{"formula": "TiN (001)/lithium niobate-structured LiTaO₃ (10−10) stack", "xc": "ML-r²SCAN+rVV10", "remark": "this method failed a lab check", "work of separation [J/m²]": 1.3}
{"formula": "Pd (001)/bismite-structured Bi₂O₃ (010) stack", "xc": "ML-r²SCAN+rVV10", "remark": "this method failed a lab check", "work of separation [J/m²]": 1.1}
{"formula": "CuAu(101) on NaTaO3(010) (orthorhombic perovskite structure)", "xc": "ML-r²SCAN+rVV10", "remark": "this method failed a lab check", "work of separation [J/m²]": 0.6}
{"formula": "W (110)/rutile-structured SnO₂ (100) stack", "xc": "ML-r²SCAN+rVV10", "remark": "this method failed a lab check", "work of separation [J/m²]": 3.6}
{"formula": "TiN (001)/B-type pentoxide-structured Nb₂O₅ (100) stack", "xc": "ML-r²SCAN+rVV10", "remark": "this method failed a lab check", "work of separation [J/m²]": 1.4}
{"formula": "Bi(0001) on LaAlO3(10−10) (rhombohedral perovskite structure)", "xc": "ML-r²SCAN+rVV10", "remark": "this method failed a lab check", "work of separation [J/m²]": 0.3}
{"formula": "Bi (0001)/Ta-terminated ε-Fe2N-structured Ta₂N (0001) stack", "xc": "ML-r²SCAN+rVV10", "remark": "this method failed a lab check", "work of separation [J/m²]": 2.0}
{"formula": "Pt(001) on MoSi2(110) (molybdenum disilicide structure)", "xc": "ML-r²SCAN+rVV10", "remark": "this method failed a lab check", "work of separation [J/m²]": 4.9}
{"formula": "CuZn (110)/β-NaFeO2-structured LiGaO₂ (100) stack", "xc": "ML-r²SCAN+rVV10", "remark": "this method failed a lab check", "work of separation [J/m²]": 1.6}
{"formula": "Cd (0001)/Sr-terminated orthorhombic perovskite-structured SrHfO₃ (101) stack", "xc": "ML-r²SCAN+rVV10", "remark": "this method failed a lab check", "work of separation [J/m²]": 0.7}
{"formula": "Na(110) on Ta3N5(110) (pseudobrookite structure)", "xc": "ML-r²SCAN+rVV10", "remark": "this method failed a lab check", "work of separation [J/m²]": 1.0}
{"formula": "Ni(001) on TiSi2(010) (C54 structure)", "xc": "ML-r²SCAN+rVV10", "remark": "this method failed a lab check", "work of separation [J/m²]": 4.4}
{"formula": "Au (001)/CrB-structured TaB (111) stack", "xc": "ML-r²SCAN+rVV10", "remark": "this method failed a lab check", "work of separation [J/m²]": 3.2}
{"formula": "Ba(110) on AlF3(01−12) (rhombohedral trifluoride structure)", "xc": "ML-r²SCAN+rVV10", "remark": "this method failed a lab check", "work of separation [J/m²]": 1.1}
{"formula": "Ag (111)/rock salt-structured VN (110) stack", "xc": "ML-r²SCAN+rVV10", "remark": "this method failed a lab check", "work of separation [J/m²]": 2.0}
{"formula": "Cd (0001)/rock salt-structured BaO (001) stack", "xc": "ML-r²SCAN+rVV10", "remark": "this method failed a lab check", "work of separation [J/m²]": 0.6}